Machine-learning estimates, not calculations

ML-predicted r2SCAN+rVV10 gives Fm-3m Mg2Sn(110) on F-43m HoAuSn(110) an interface separation energy of 1.99 J/m2. ML-predicted r2SCAN+rVV10 gives F-43m ScAuSn(110) on Pm-3m Ca3PN(110) an interface separation energy of 1.61 J/m2.